Values estimated by a neural network for materials that may not exist:

iridium in Fm-3m, cubic, isolated Hf impurity
functional: ML-DFT (r2SCAN)
dissolution energy from the elemental solute: -2.50 eV

PdPtSb in Pnma
functional: ML-DFT (LDA)
elastic shear modulus: 30.9 GPa

ScPt on c-BN(001)
functional: ML-r2SCAN with HSE06 band edges
remark: this method failed a lab check
Schottky barrier height for electrons: 3.32 eV

Al<sub>10</sub>Hf<sub>2</sub>Ru<sub>3</sub>Sc<sub>19</sub> in P4/mmm, tetragonal
functional: ML-DFT (r2SCAN)
unscreened plasma frequency: 1.84 eV

amorphous Al57Ti43 oxide
functional: ML-DFT (r2SCAN)
remark: a learned potential made the glass
ε<sub>s</sub>: 16.0

Cr<sub>2</sub>Ge<sub>5</sub>N<sub>3</sub>O<sub>10</sub> in R3c, rhombohedral
functional: ML-DFT (r2SCAN)
r2SCAN-calculated ε<sub>inf</sub>: 4.83

Zn<sub>x</sub>Mg<sub>1−x</sub>S (x = 0.5625)–Zn<sub>x</sub>Cd<sub>1−x</sub>S (x = 0.3125) heterointerface, coherently strained to (110)-oriented Ge
functional: ML-HSE06 + spin-orbit coupling
remark: this method failed a lab check
valence band offset (Zn<sub>0.5625</sub>Mg<sub>0.4375</sub>S relative to Zn<sub>0.3125</sub>Cd<sub>0.6875</sub>S): -0.34 eV

FeGaS<sub>6</sub>Te in P321, trigonal
functional: ML-DFT (r2SCAN)
remark: without LO-TO splitting
highest Γ-point phonon frequency: 389 cm⁻¹